Learned estimates of DFT results for materials that may not exist.

We ran ML-r2SCAN+rVV10 on the (110) surface of Mo (Im-3m) and found that its work function Φ is 4.71 eV.
When the (021) surface of Ca2Pd5 (Ibam) is calculated with ML-r²SCAN, the surface energy is 1.19 J/m2.
We ran ML-r2SCAN+rVV10 on AlTe₃ in bilayer form (remark: this method failed a lab check) and found that its interlayer separation energy is 0.293 J/m2.
When Zn₃FeRh₂Ga₃ (P-62m, #189) is calculated with ML-r²SCAN, the rigidity modulus is 49.0 GPa.